Values estimated by a neural network for real and hypothetical materials (not simulated directly):

When the (100) surface of Ti4Nb5O15 (C2/m) is calculated with ML-r²SCAN+rVV10, the surface energy γ is 1.27 J/m^2.
When C15H19CoO (P-1, #2) is calculated with ML-r²SCAN (remark: without LO-TO splitting), the maximum zone-center phonon frequency (no LO-TO splitting) is 3130 cm-1.
We ran ML-r²SCAN+rVV10 with HSE06 band edges on the fcc Cu(100)/perovskite CaSnO3(010) interface, lattice match 3 (remark: this method failed a lab check) and found that its Schottky barrier height for electrons is 1.24 eV.
When the (22-1) surface plane of Li5TaO5 (C2/m, #12) (from the bulk band edges) is calculated with ML-HSE06, the IP is 6.53 eV.
When non-crystalline SiBAlOxNy (Si:B:Al = 54:33:13, O:N = 65:35) is calculated with ML-r²SCAN+rVV10 (remark: a learned potential made the glass), the formation energy is -2.13 eV/atom.
We ran ML-r²SCAN+rVV10 on Co5H17C4N9 (P21/c) and found that its bulk modulus B0 is 25.3 GPa.
We ran an ML model of a dielectric-dependent hybrid with spin–orbit coupling on PbTiO3/SrGeO3, pseudomorphic on SrTiO3(001) (remark: this method failed a lab check) and found that its VBO (PbTiO3 relative to SrGeO3) is 1.08 eV.
When cubic Si(110) grown on orthorhombic Te2SO7(010) is calculated with ML-r²SCAN+rVV10 with HSE06 band edges, the VBO (Si relative to Te2SO7) is 3.09 eV.
We ran ML-r²SCAN on a-Mg18Ni57Ti25 (remark: a learned potential made the glass; the modulus is about 15% above a fully relaxed glass's) and found that its modulus of elasticity in tension is 101 GPa.
When Ba4ZrS6 (R-3c, #167) is calculated with ML-r²SCAN (remark: without LO-TO splitting), the maximum zone-center phonon frequency (no LO-TO splitting) is 311 cm-1.
We ran ML-r²SCAN on Mo and Sb on each other's sites in Mo2SbTe2 (P21/m, #11) (charge: 0) and found that its site-exchange energy for two neighboring atoms is 4.61 eV.
We ran ML-r²SCAN with HSE06 band edges on YH2 on Ge(110) (remark: this method failed a lab check) and found that its Schottky barrier height for electrons is 0.51 eV.